Machine-learning estimates, not calculations

A-La2O3, complex formed by a Fe interstitial defect and a H interstitial defect by ML-predicted DFT-HSE06 → binding energy E_b (positive means attraction) for Fe(i)^{×} + H(i)′ -> (Fe(i)-H(i))′ 0.23 eV
zinc-blende GeSi [No. 216], complex formed by a Pd substitutional on Ge and a Sn substitutional on Ge, ordered alloy by estimated DFT-HSE06 (remark: shallow levels aren't counted) → (-/2-) double acceptor level above the valence band 1.08 eV
Al5O12Y3 [No. 230], diffusion of O-site Se via O vacancies, garnet, charge state +2 by estimated DFT-HSE06 → migration barrier 2.18 eV
FOY [No. 166], diffusion of interstitial Mn, rhombohedral, charge state +3 by surrogate DFT-r2SCAN → migration barrier 1.52 eV
GaN, complex formed by a Si substitutional on Ga and a Cu interstitial defect by ML-DFT-HSE06 → binding energy E_b (positive means attraction) for Si(Ga)^{•} + Cu(i)^{•} -> (Si(Ga)-Cu(i))^{••} -0.38 eV
Si, complex formed by a Co interstitial defect and a Fe interstitial defect by ML-DFT-HSE06 (remark: shallow levels aren't counted) → (+/0) donor level above the valence band 1.02 eV
bromellite (BeO), complex formed by a Ca substitutional on Be and a Ti substitutional on Be by surrogate DFT-HSE06 → binding energy E_b (positive means attraction) for Ca(Be)^{×} + Ti(Be)^{×} -> (Ca(Be)-Ti(Be))^{×} 0.37 eV
AsGa, complex formed by a Cd substitutional on Ga and a N substitutional on As by ML-estimated DFT-HSE06 → binding energy E_b (positive means attraction) for neutral defects 0.49 eV